Estimated by a model fitted to DFT

SiC, 0 state of Cr atom at an interstitial site, 3C | estimated r2SCAN | migration enthalpy: 3.16 eV
zirconium(IV) oxide (ZrO2) (P21/c), migration of the vanadium interstitial, monoclinic, 4+ charge state | ML-DFT (r2SCAN) | migration barrier: 2.17 eV